Machine-learning estimates, not calculations

[ML-HSE06] monoclinic HfO2, first-neighbour pair formed by one Br atom in place of a host O atom and substitutional La on the Hf site (remark: shallow levels aren't counted): (+2/0) level measured from the valence band maximum = 1.06 eV
[ML-HSE06] θ-Al2O3 (C2/m), Mn replacing an Al atom beside a Ga atom occupying an Al site (remark: shallow levels aren't counted): ε(+2/+1) − E_V = 0.55 eV